At the ML-DFT-r2SCAN level, orthorhombic HgAl4P4Se (Cmc2_1, #36) shows a static dielectric constant of 11.2.

According to ML-r2SCAN+U and HSE06, monoclinic NaSrMn2(HVO4)2(VO4) (C2/c, #15) has a static dielectric constant of 10.8.

At the ML-DFT-r2SCAN level, trigonal Ba3HgNb2O9 (P-3m1, #164) shows a static dielectric constant of 91.

According to ML-r2SCAN+U and HSE06, orthorhombic MnAlInO4 (Imma, #74) has a static dielectric constant of 10.1.

According to ML-r2SCAN+rVV10 and HSE06, monoclinic K2Pu2Mn3Cl13 (C2/m, #12) has a static dielectric constant of 7.6.

At the ML-r2SCAN and r2SCAN+rVV10 level, monoclinic MgZrAs2Se6 (Pc, #7) shows a static dielectric constant of 17.2.

At the ML-r2SCAN and HSE06 level, monoclinic BaNb(PO4)2 (C2/m, #12) shows a static dielectric constant of 11.1.

According to ML-r2SCAN and r2SCAN+rVV10, rhombohedral NaY2Mg2AsS4 (R-3m, #166) has a static dielectric constant of 13.2.